In place of calculations or measurements, all entries below give a machine-learned model's estimate of what the named method would yield. Some random noise has been added.

At the ML-r2SCAN level, the segregation energy (minimum dopant energy over interface sites minus its energy within the semiconductor) for an extra Fe atom between lattice sites at the interface of SiGe(110) with an overlayer of NiGe (remark: an idealized interface) is -2.70 eV.
We consider the Ag(001)-on-tetragonal zirconia-type ZrO2(001) interface carrying 12.4 atoms/nm² of F (remark: this method failed a lab check: a work of adhesion's change between two substrates), for which the ML-r2SCAN+rVV10 work of adhesion (energy per area to part the interface into relaxed surfaces, leaving the impurity where the energy is lower) is 1.36 J/m2.
The predicted pairwise binding energy for S on the O sublattice as a nearest neighbour of Zr at an interstitial site in SrTiO3 (remark: all defects neutral), using ML-HSE06, is 1.1 eV.
At the ML-r2SCAN level, the segregation energy (energy change on moving the dopant from inside the semiconductor to its most stable interface site) for Cu at an interstitial site in the interfacial region of PdSi/SiGe(110) (remark: an idealized interface) is -1.80 eV.
The ML-r2SCAN data give the segregation energy (best interface site versus semiconductor bulk, negative values favour pile-up) for the S-on-Si substitution at the interface of Si(111) with an overlayer of PdH (relaxed from COD 1539199) (remark: an idealized interface) as -1.5 eV.
In the case of a layer of TiN(001) on a substrate of CrB-type NbB(010) with Cl at an areal density of 9.6 nm^-2 sandwiched between them (remark: not checked against measurements), the interfacial work of separation from ML-r2SCAN is 0.41 J/m².
Method: ML-r2SCAN; property: bulk-to-interface transfer energy (dopant energy at the best interface site minus that in the semiconductor); structure: the Cu interstitial at the boundary between Si(001) and a film of Ti3Sb (remark: an idealized interface); value: about -1.5 eV.
The predicted pairwise binding energy for a complex of a single Cu interstitial and substitutional B on the In site at nearest-neighbour separation in zinc-blende InP (remark: all defects neutral), using ML-HSE06, is about 0.20 eV.
Our ML-HSE06 estimate of the association energy (energy released on pairing, with all species neutral) for the nearest-neighbour pair of a single Pt interstitial and the Ru interstitial in Ge (Fd-3m) is 1.1 eV.
For a single S atom replacing C immediately neighbouring Ga at a site normally held by Si in SiC (P63mc) (remark: all defects neutral), the defect-defect binding energy expected from ML-HSE06 is about 4.4 eV.
